Q: What does ML-r2SCAN give for the Ba3CoO3 (10-10) surface (P63/m)?
A: The direction-averaged surface stress (tensile positive) is 0.44 N/m.

Q: What does ML-r2SCAN+U shifted to the HSE06 gap give for Ni4O5Zn (I4/m)?
A: The photon energy hν at the 10 per micron onset of direct absorption is 4.89 eV.

Q: What does ML-r2SCAN + SOC give for HgLa2S4 (C2/m)?
A: The spin splitting ΔE_VB is 0.00 meV.

Q: What does ML-r2SCAN give for NbTa4Zr (P-3m1)?
A: The longitudinal sound velocity v_L is 4.15 km/s.

Task: estimate the ML-r2SCAN shifted to the HSE06 gap result for B2Na (P21/c).
Answer: α at 589 nm (direct transitions only) 2.5 per μm

Task: estimate the ML-r2SCAN+rVV10 result for monoclinic TaSb2(10-1) on spinel ZnCr2O4(100).
Answer: shortest film–substrate distance 1.95 angstrom

Task: estimate the ML-r2SCAN+rVV10 result for AgFeIn4Se8 (P-42m).
Answer: electron effective mass in the ab plane 1.98 m_e

Q: What does ML-r2SCAN give for CaLi3Ti2 (P4/mmm)?
A: The bulk modulus divided by modulus of rigidity is 1.70.

Task: estimate the ML-r2SCAN+U+rVV10 shifted to the HSE06 gap result for CoMn2O6 (Cmce).
Answer: static index of refraction (electronic only) 2.60

Q: What does ML-r2SCAN give for LiNbSe2 (P63/mmc)?
A: The estimated smallest direct gap including spin–orbit coupling (SOC) is 1.24 eV.

Task: estimate the ML-r2SCAN result for Mg2Al7 (P-31m).
Answer: elastic anisotropy index Aᵁ 0.175

Task: estimate the ML-r2SCAN result for Ni7Ag6Ge2 (Fd-3m).
Answer: ω_max 268 cm-1

Q: What does ML-r2SCAN give for Ba2La2Zn6Ag10Pt (P-3m1)?
A: The atomisation energy per atom including spin-orbit effects is 2.86 eV per atom.

Q: What does ML-r2SCAN+U give for Ga2O6VW (C2/c)?
A: The energy distance to the next-lowest conduction band with the same spin orientation is 0.04 eV.

Task: estimate the ML-r2SCAN result for Au4Ga5Ir (P4/mmm).
Answer: reflectance at a wavelength of 550 nm 67.1 %

Q: What does ML-r2SCAN give for C2Mn10N4Y3 (C2/m)?
A: The cohesion energy is 4.77 eV per atom.